formula; space group; method; result
Ni3Pt; Imm2; ML-r²SCAN; ω_p 5.85 eV
GeScMg14; Amm2; ML-r²SCAN; ω_p 4.29 eV
Cu27Ag13; P1; ML-r²SCAN; ω_p 7.15 eV
Ta8Si2Ni6B3P2; P4/mcc; ML-r²SCAN; ω_p 2.44 eV
Tm2OsTe; P63/mmc; ML-r²SCAN; ω_p 2.15 eV
Fe5PdIr6; Immm; ML-r²SCAN; ω_p 3.23 eV
La6Sn2AsTe3; C2/m; ML-r²SCAN+rVV10; ω_p 2.47 eV
FeIr3O6; Cmmm; ML-r²SCAN+U; ω_p 2.27 eV
Ba6Zn18In2Fe3Sn9; P4mm; ML-r²SCAN; intraband plasma energy at the r2SCAN level 2.54 eV
Sr7Ti4Bi4O24; P4/mmm; ML-PBEsol, from the Fermi surface; average plasma frequency 2.20 eV
Ti2S; Pnma; ML-r²SCAN; ω_p 2.48 eV
Hf3Zn; Pmma; ML-r²SCAN; ω_p 2.92 eV
Pd4Mg3Ga; I4/mmm; ML-r²SCAN; ω_p 7.09 eV
Ce10CdC14Br8; Fm-3m; ML-r²SCAN; ω_p 0.97 eV
LaNiAsO; P4/nmm; ML-r²SCAN, from the Fermi surface; average plasma frequency 3.81 eV
Sr3Au7Ge4; Imm2; ML-r²SCAN; ω_p 3.42 eV